Learned estimates of DFT results (not simulated directly)

Crystal & Space group & Case & Functional & Remark & Transition level above valence band (+1/0) [eV] \\
\hline
leiteite ZnAs$_2$O$_4$ & - & substitutional In impurity at the Zn site & ML-r2SCAN+rVV10 with HSE06 band edges & further charges may be stable & 3.47 \\
Ba$_2$ZnF$_6$ & #139 & substitutional S impurity at the F site & ML-r2SCAN with HSE06 band edges & further charges may be stable & 2.11 \\
Sr$_2$O(CN$_2$) & #166 & substitutional F impurity at the O site & ML-HSE06 & further charges may be stable & 4.38 \\
CaZnSi2As4 & I-4 & Si vacancy & ML-r2SCAN with HSE06 band edges & further charges may be stable & 0.34 \\
Ti$_4$V$_3$Ag$_3$O$_{17}$ & #5 & Ti interstitial & ML-r2SCAN with HSE06 band edges & further charges may be stable & 2.71 \\
SiC & #160 & substitutional Al impurity at the C site & ML-r2SCAN with HSE06 band edges & further charges may be stable & 1.47 \\
Hf2ON2 & P1 & Nb on Hf's site & ML-r2SCAN with HSE06 band edges & further charges may be stable & 2.68 \\
Sr2ZrO4 & I4/mmm & O vacancy & ML-r2SCAN with HSE06 band edges & further charges may be stable & 4.22 \\
Ga$_2$O$_3$ & #12 & substitutional Mg impurity at the Ga site & ML-r²SCAN & further charges may be stable & 0.44 \\
PtS$_2$ & #164 & interstitial H atom & ML-r2SCAN+rVV10 with HSE06 band edges & further charges may be stable & 0.88 \\
Al$_2$O$_2$(SeO$_4$) & #68 & O interstitial & ML-DD-RSH-CAM & further charges may be stable & 2.82 \\
BaBe$_3$B$_{16}$TeSe$_{19}$ & #215 & Se-on-Ba antisite & ML-r2SCAN+rVV10 with HSE06 band edges & further charges may be stable & 0.39 \\
tetragonal TbPO$_4$ & - & substitutional Fe impurity at the Tb site & ML-HSE06 & further charges may be stable; 4f levels left out & 0.02 \\
KC$_3$ON$_4$H & #43 & substitutional Pr impurity at the K site & ML-HSE06 & further charges may be stable; 4f levels left out & 3.41 \\
FePSe & #14 & vacant Se site & ML-r2SCAN with HSE06 band edges & further charges may be stable & 0.63 \\
Y$_2$SrSe$_4$ & #227 & substitutional F impurity at the Se site & ML-r2SCAN+rVV10 with HSE06 band edges & further charges may be stable & 2.59 \\
Sn3SiO5 & P4/nmm & Pb on Si's site & ML-HSE06 & further charges may be stable & 0.10 \\
pyrite-type PtN$_2$ & - & substitutional O impurity at the N site & ML-r2SCAN with HSE06 band edges & further charges may be stable & 1.61 \\
ordered U$_2$Cu$_3$Se$_{3.5}$S$_{3.5}$ & #12 & vacant Se site & ML-r2SCAN with HSE06 band edges & further charges may be stable & 0.82 \\
BaCoSeF & P4/nmm & F vacancy & ML-HSE06 & further charges may be stable & 1.16 \\
SiS$_2$ & #166 & vacant S site & ML-r2SCAN+rVV10 with HSE06 band edges & further charges may be stable & 1.29 \\
CaF2 & Pnma & Tm on Ca's site & ML-HSE06 & further charges may be stable; 4f levels left out & 8.66 \\
MgS$_2$ & #205 & substitutional F impurity at the S site & ML-HSE06 & further charges may be stable & 0.55 \\
AgInSe$_2$ & #122 & substitutional Ga impurity at the In site & ML-r2SCAN+rVV10 with HSE06 band edges & further charges may be stable & 0.01 \\